These calculated values have been blurred a little, so none is exact

| crystal | symmetry | system | functional | remark | energy released by the reaction Ba_Hf(0) + Zr_Hf(0) → Ba_Hf–Zr_Hf(0) [eV] |
|---|---|---|---|---|---|
| monoclinic HfO2 | P21/c | single Ba atom replacing Hf immediately neighbouring Zr on the Hf sublattice | approximate HSE06 | the host may rearrange around Ba_Hf–Zr_Hf(0); the host may rearrange around Ba_Hf(0) | -0.11 |